Neural-network predictions for real and hypothetical materials (not simulated directly).

With ML-r2SCAN+rVV10, we obtain for Pb2P2Se6 (P21/c) (at 300 K) an isotopically pure lattice thermal conductivity of 0.46 W/(m K).

Calculations on Al2 O6 Sc1 Y1 (I4₁/a) (300 K) with ML-r2SCAN yield an isotopically pure lattice thermal conductivity of 5.4 W/(m K).

With ML-r2SCAN+rVV10, we obtain for Cs3 In1 Sb2 (Immm) (300 K) an isotopically pure lattice thermal conductivity of 0.35 W/(m K).

Calculations on As1 Ge1 O6 Tl1 (P2/m) (300 K) with ML-r2SCAN yield an isotopically pure lattice thermal conductivity of 10.4 W/(m K).

Calculations on As5 Cs1 S8 (Cm) (300 K) with ML-r2SCAN+rVV10 yield an isotopically pure lattice thermal conductivity of 0.70 W/(m K).

Calculations on Li₂TiO₃ (lithium metatitanate) (C2/m) (300 K) with ML-r2SCAN yield an isotopically pure lattice thermal conductivity of 3.9 W/(m K).

Calculations on O1 Pt1 Se1 (P3m1) with ML-r2SCAN+D4 yield a mean lattice thermal conductivity with one isotope of each element at 300 K by the Boltzmann equation in r2SCAN of 58 W/(m K).

Calculations on MgAl₂S₄ (magnesium thioaluminate) (R3̄m) (300 K) with ML-r2SCAN+rVV10 yield an isotopically pure lattice thermal conductivity of 18.9 W/(m K).

With ML-r2SCAN+U, we obtain for La1 Mo3 O11 Rb2 (Pbca) (300 K) an isotopically pure lattice thermal conductivity of 0.79 W/(m K).

With ML-r2SCAN, we obtain for Ba3 In2 Mo4 O27 Zn9 (I4̄3m) a mean lattice thermal conductivity with one isotope of each element at 300 K by the Boltzmann equation in r2SCAN of 2.09 W/(m K).

Calculations on Ba1 Li1 O5 Pu1 (Pc) (300 K) with ML-r2SCAN+U yield an isotopically pure lattice thermal conductivity of 1.68 W/(m K).

With ML-r2SCAN+U, we obtain for Ba3Fe2O6 (P21/c) (at 300 K) an isotopically pure lattice thermal conductivity of 1.87 W/(m K).